formula  symmetry  system  theory  electron effective mass [m_e]
rubidium zirconium thallium oxide RbZr3TlO11  I-42d  -  ML-r2SCAN meta-GGA  1.64
Rb2K2CdSb2  C2/c  -  ML-r2SCAN+rVV10  0.230
InAsSe3  C2/m  carriers: electrons  ML-HSE06 with spin-orbit coupling where it matters, over all directions  0.260
Sb2O4(SO4)  Pnma  -  ML-r2SCAN+rVV10  0.46
KHC5O4S2  P2_1/c  -  ML-r2SCAN+rVV10  4.6
C14H18N12O8Mg  P-1  -  ML-r2SCAN+rVV10  10.6
LiBa5GaN3F5  Pnma  -  ML-r2SCAN meta-GGA  0.82
potassium lead sulfide K2Pb3S6  C2/m  -  ML-r2SCAN meta-GGA  0.68
magnesium silicon arsenide  I-42d  -  ML-r2SCAN meta-GGA  0.34
Ca4GeTe5  R-3m  -  ML-r2SCAN meta-GGA  0.37
Ca5Te3O14  Cmce  -  ML-r2SCAN meta-GGA  0.53
BaMg3CrO4(PO4)2  P-3  -  ML-r2SCAN+rVV10  20.5
C21H14N2O  P2_1  -  ML-r2SCAN+rVV10  6.5
BaMnGeS4  Fdd2  -  ML-r2SCAN+rVV10  2.55
barium palladium molybdenum oxide BaPdMo2O7  Pnma  -  ML-r2SCAN meta-GGA  5.4
cesium bismuth fluoride Cs3BiF7  Cm  -  ML-r2SCAN meta-GGA  1.90
La3Hg2C2Br9  P2  -  ML-r2SCAN+rVV10  5.8
C16H12In2N8  Pmn2_1  -  ML-r2SCAN+rVV10  5.6
cesium zinc oxide Cs2ZnO2  I4/mmm  -  ML-r2SCAN meta-GGA  0.63
Ba9As6H2  R3m  -  ML-r2SCAN+rVV10  2.66
BiB2O4F  P32  -  ML-r2SCAN meta-GGA  2.47
Cr3Sn3Sb3Mo2O24  Amm2  -  ML-r2SCAN+U  2.11
C2H6ClCuSe  P2_1/c  -  ML-r2SCAN+rVV10  1.05
CoPd3O6  Cmmm  -  ML-r2SCAN meta-GGA  1.67